Throughout this document, values are a machine-learned model's estimates of what the named functional would produce, not calculations or measurements. Some random noise has been added.

For the work of separation (relaxed, with the impurity staying on whichever surface gives the lower energy) for the Cu(111)/Ni2Si(210) (Co2Si type) boundary decorated with boron at an areal density of 4.8 nm^-2 (remark: this method has passed no lab check, and failed one on pairs that react), the estimated r²SCAN+rVV10 value is about 3.5 J/m².
The estimated HSE binding energy (positive if they attract) (between neutral defects) for an interstitial Li atom complexed with an interstitial Ru atom ($\mathrm{Li_{i}}$–$\mathrm{Ru_{i}}$) in diamond-cubic Ge (Fd-3m) is 1.3 eV.
At the estimated HSE level, the E<sub>bind</sub> (neutral pair from neutral constituents, energy cost of separating the pair) for the barium-cobalt pair (Ba<sub>Si</sub>–Co<sub>Si</sub>) in 4H-SiC is 0.6 eV.
We consider Be on Ge's site next to P on Si's site in zinc-blende SiGe (F-43m, an ordered alloy), for which the estimated HSE binding energy (positive if they attract) (between neutral defects) is 1.9 eV.
With exchange and correlation described by estimated r²SCAN, the segregation energy (negative when the best interface site is more stable than a site inside the semiconductor) for the manganese interstitial at the buried interface of Be-covered SiGe(001) (remark: an idealized interface) is -2.82 eV.
Estimated binding energy of the complex for neutral defects (energy cost of separating the pair) for a nearest-neighbor Bi(P)–C(In) pair in zinc-blende indium phosphide (estimated HSE): 1.0 eV.
Applied to S on O's site next to interstitial Pd in cubic Y2O3 (Ia-3), estimated HSE gives the complex binding energy (positive means attraction) for neutral defects as 0.8 eV.
Method: estimated r²SCAN+rVV10; property: relaxed work of adhesion; structure: the Sn(100)-on-Co-ended CoSi(111) (FeSi type) interface carrying a sheet density of 1.2e15 boron atoms per cm² (remark: this method has passed no lab check, and failed one on pairs that react); value: 0.9 J/m².
Estimated HSE puts the binding energy (positive if they attract) (between neutral defects) for C on B's site next to F on N's site in h-BN (P63/mmc) at 3.3 eV.
For a system consisting of the Ti_i–Se_O center in wurtzite BeO (P63mc, no. 186), the estimated HSE binding energy (positive if they attract) (between neutral defects) is -0.2 eV.
Our estimated r²SCAN estimate of the work of separation (relaxed separated slabs minus the joined interface, per unit area, with the impurity on its preferred side) for the Sn(100)/TaN(10-10) (tungsten carbide structure) boundary decorated with 3/4 ML of boron (remark: not checked against measurements) is about 1.1 J/m².
Using estimated r²SCAN, we find that the interface segregation energy (lowest-energy interface site minus semiconductor bulk site) for substitutional antimony located at the Ge(001)/La0.6Al0.4O1.5 boundary (remark: an idealized interface; a learned potential made the glass) is -0.2 eV.
Applied to the defect in silicon made by adding an extra hafnium atom between lattice sites to a complex of one vacancy and one In on adjoining lattice sites (remark: all defects neutral), estimated HSE gives the interstitial-to-cluster binding energy as 3.0 eV.
